# ML estimates

Calculations on monoclinic Sr2Al3RhC4 in C2/m, No. 12 with ML-r²SCAN (remark: without LO-TO splitting) yield a top zone-centre optical mode of 893 cm^-1.

Calculations on monoclinic CH3SiH3AsS2·H2S in P21, No. 4 with ML-r2SCAN+rVV10 yield a modulus of elasticity in shear of 5.6 GPa.

Calculations on the Ta impurity in Ti at T = 400 K with ML-r²SCAN yield a grain boundary segregation free energy of -0.20 eV.

With ML-HSEsol, we obtain for monoclinic CaBe5P4 in P2/m, No. 10 (remark: without LO-TO splitting) a top zone-centre optical mode of 624 cm^-1.

Calculations on glassy Ge0.31Si0.6Te0.09 with ML-r2SCAN+D3 (remark: a learned potential made the glass) yield a predicted band gap Eg excluding band-tail states of 1.51 eV.

With ML-r2SCAN+rVV10 with HSE06 band edges, we obtain for the β′-TaRu(101)/cubic Rb2Se(111) interface (remark: this method failed a lab check) a Schottky barrier to the conduction band of 0.05 eV.

With ML-r²SCAN, we obtain for Hf at infinite dilution in hexagonal zirconium in P63/mmc, No. 194 a solution energy E_sol (elemental solute reference) of 0.12 eV.

Calculations on amorphous Sc45Y45Hf10 oxide with ML-r2SCAN+rVV10 (remark: a learned potential made the glass) yield an elastic modulus (E) of 128 GPa.

Calculations on tetragonal Ti4RhAg(0 0 1) in P4/mmm, No. 123 with ML-RPBE yield a RPBE-calculated nitrogen adsorption energy ΔE_N* of -3.15 eV.

Calculations on Mg on Y's site in KYS2 in R-3m with ML-r2SCAN+rVV10 with HSE06 band edges (remark: further charges may be stable) yield a (-/0) level relative to the valence band maximum of 0.65 eV.

With ML-r2SCAN+rVV10 with HSE06 band edges, we obtain for a Cu(110) contact to monolayer WSe2 (remark: this method failed a lab check) a Schottky barrier to the conduction band of 0.63 eV.

Calculations on hexagonal Ni5GeSi in P63cm, No. 185 with ML-r²SCAN yield a K0 of 208 GPa.

Calculations on GaS2 in P2/c with ML-HSE06 with spin-orbit coupling where it matters yield a conduction-band effective mass of 0.48 m_0.

Calculations on Mg2Au on a β-Ga2O3(-201) substrate with ML-r2SCAN with HSE06 band edges (remark: this method failed a lab check) yield a Schottky barrier to the conduction band of -0.24 eV.

Calculations on tetragonal YAg2Sn5Se8(2 1 3) in I4/mmm, No. 139 with an ML model of the study of adsorption in HSE06 (starting from r2SCAN's structures) yield an adsorption energy E_ads of CO calculated with the HSE06 hybrid functional of -0.32 eV.

With ML-r2SCAN+rVV10, we obtain for Nb(110) deposited on MgO(001) (remark: this method failed a lab check) a separation work of 0.89 J m-2.

Calculations on the cubic SrTl(110)/rhombohedral SrZrN2(10-14) interface with ML-r2SCAN+rVV10 (remark: this method failed a lab check) yield an ideal work of separation (W_sep) of 0.91 J m-2.

With an ML model of a dielectric-dependent hybrid with spin–orbit coupling, we obtain for the CaSnO3–La0.5Y0.5LuO3 heterointerface, (001) orientation, at the in-plane lattice constant of Ba0.5Sr0.5TiO3 (remark: this method failed a lab check) a valence band offset of CaSnO3 with respect to La0.5Y0.5LuO3 of -1.42 eV.

With ML-r2SCAN with HSE06's shift, we obtain for glassy Si0.77Na0.23O1.655 (remark: a learned potential made the glass; this method failed a lab check) a predicted optical gap E_opt from Tauc extrapolation of 6.45 eV.

Calculations on cubic K2PtCl6(100) on orthorhombic Na2S5(110) with ML-r2SCAN+rVV10 with HSE06 band edges yield a valence band offset of K2PtCl6 with respect to Na2S5 of -1.64 eV.

Calculations on triclinic LiInS2O8(1 0 0) in P-1, No. 2 with ML-r²SCAN yield a H adsorption energy (r2SCAN) of 0.48 eV.

Calculations on orthorhombic EuScAl4(0 0 1) in Cmcm, No. 63 with ML-r²SCAN yield a surface energy σ of 1.18 J m-2.

With ML-r²SCAN, we obtain for orthorhombic YCuO(BO3) in Pnma, No. 62 (remark: without LO-TO splitting) a top zone-centre optical mode of 1408 cm^-1.

With ML-r2SCAN+rVV10, we obtain for tetragonal K4SeCl2(1 1 2) in I-42d, No. 122 a surface energy σ of 0.29 J m-2.

With ML-r²SCAN, we obtain for Sc at infinite dilution in cubic tungsten in Pm-3n, No. 223 a solution energy E_sol (elemental solute reference) of 0.52 eV.

With ML-r2SCAN with HSE06's shift, we obtain for glassy Ba0.42Hf0.33Zr0.25O1.58 (remark: a learned potential made the glass; this method failed a lab check) a predicted optical gap E_opt from Tauc extrapolation of 5.26 eV.

Calculations on monoclinic Mg3PtO2(LaO3)2(1 1 -1) in C2/m, No. 12 (from the bulk band edges) with ML-HSE06 yield an E_vac − E_VBM of 5.06 eV.

With ML-r²SCAN, we obtain for monoclinic CuAsTeSe(1 0 -1) in P21/c, No. 14 (from the bulk band edges) an E_vac − E_VBM of 4.74 eV.

With ML-r2SCAN+rVV10, we obtain for glassy Sn0.74Hf0.15Si0.11O2 (remark: a learned potential made the glass) a mass density ρm of 6.52 g/cm3.

Calculations on BaFe4As12 in Im-3 with ML-r²SCAN yield a plasma energy of 1.20 eV.

With ML-HSE06, we obtain for tetragonal Rh2SbO6 in P42/mnm, No. 136 a predicted energy band gap of 0.04 eV.

With ML-r²SCAN, we obtain for Zr2Ni on BAs(110) a specific interface energy γi of -0.31 J m-2.